{"formula": "AgCoScF6", "sg": "P-31c", "xc": "ML-r2SCAN+U", "high-frequency edge of the phonon DOS [cm⁻¹]": 540}
{"formula": "Zn7Si3NiPd2", "sg": "I4/mmm, no. 139", "xc": "ML-DFT (r2SCAN)", "high-frequency edge of the phonon DOS [cm⁻¹]": 355}
{"formula": "Si13As9", "sg": "P2/m, no. 10", "xc": "ML-DFT (r2SCAN)", "high-frequency edge of the phonon DOS [cm⁻¹]": 500}
{"formula": "WMoSe3S", "sg": "P3m1", "xc": "ML-r2SCAN+rVV10", "high-frequency edge of the phonon DOS [cm⁻¹]": 427}
{"formula": "strontium gallate (SrGa2O4)", "sg": "P2/m, no. 10", "xc": "ML-r2SCAN+U", "high-frequency edge of the phonon DOS [cm⁻¹]": 796}
{"formula": "Rb2KHoF6", "sg": "P21/c, no. 14", "xc": "ML-DFT (r2SCAN)", "high-frequency edge of the phonon DOS [cm⁻¹]": 475}
{"formula": "RbAuPo", "sg": "Pmma, no. 51", "xc": "ML-DFT (r2SCAN)", "high-frequency edge of the phonon DOS [cm⁻¹]": 176}
{"formula": "Sc3ZnAlS7", "sg": "P63, no. 173", "xc": "ML-DFT (r2SCAN)", "high-frequency edge of the phonon DOS [cm⁻¹]": 495}
{"formula": "Sc2AlN3", "sg": "P-3m1, no. 164", "xc": "ML-DFT (r2SCAN)", "high-frequency edge of the phonon DOS [cm⁻¹]": 745}
{"formula": "Ni2GaSbO6", "sg": "R3", "xc": "ML-DFT (r2SCAN)", "high-frequency edge of the phonon DOS [cm⁻¹]": 711}
{"formula": "Cu4MnSi2S7", "sg": "C2", "xc": "ML-DFT (r2SCAN)", "high-frequency edge of the phonon DOS [cm⁻¹]": 545}
{"formula": "Cd4IBr7", "sg": "P1, no. 1", "xc": "ML-r2SCAN+U+rVV10", "high-frequency edge of the phonon DOS [cm⁻¹]": 192}
{"formula": "GeP2", "sg": "P21/c", "xc": "ML-DFT (r2SCAN)", "high-frequency edge of the phonon DOS [cm⁻¹]": 425}
{"formula": "Hg6Si2S7", "sg": "C2/m, no. 12", "xc": "ML-DFT (r2SCAN)", "high-frequency edge of the phonon DOS [cm⁻¹]": 589}
{"formula": "K2Ga2Ni3S7", "sg": "Fmmm", "xc": "ML-DFT (r2SCAN)", "high-frequency edge of the phonon DOS [cm⁻¹]": 402}
{"formula": "CaAg(SeO3)2", "sg": "C2/c, no. 15", "xc": "ML-DFT (r2SCAN)", "high-frequency edge of the phonon DOS [cm⁻¹]": 834}